{"compound": "K3Sc3USe8", "space_group": "R-3m", "system": "Sc and K on each other's sites, charge: 0", "method": "ML-r2SCAN+rVV10", "formation energy of a close antisite pair [eV]": 1.98}
{"compound": "ZrTi3Zn", "space_group": "Cmcm", "system": "Zn and Ti on each other's sites, charge: 0", "method": "ML-r2SCAN", "formation energy of a close antisite pair [eV]": 0.60}
{"compound": "TaFe2Si", "space_group": "Cmcm, No. 63", "system": "Fe–Si exchange defect, charge: 0", "method": "ML-r2SCAN", "formation energy of a close antisite pair [eV]": 1.67}
{"compound": "CdZnGe2S4", "space_group": "I-4, No. 82", "system": "Cd–Zn exchange defect, charge: 0", "method": "ML-r2SCAN", "formation energy of a close antisite pair [eV]": -0.18}
{"compound": "SrCa3Mg", "space_group": "Pm-3m", "system": "Sr and Mg on each other's sites, charge: 0", "method": "ML-r2SCAN", "formation energy of a close antisite pair [eV]": 0.56}
{"compound": "Zr4YSe8", "space_group": "R-3m, No. 166", "system": "Y–Zr exchange defect, charge: 0", "method": "ML-r2SCAN", "formation energy of a close antisite pair [eV]": -0.03}
{"compound": "CrSn", "space_group": "Cmcm", "system": "Cr and Sn on each other's sites, charge: 0", "method": "ML-r2SCAN", "formation energy of a close antisite pair [eV]": 1.80}
{"compound": "V3S4", "space_group": "P63/m, No. 176", "system": "V–S exchange defect, charge: 0", "method": "ML-r2SCAN+rVV10", "formation energy of a close antisite pair [eV]": 7.37}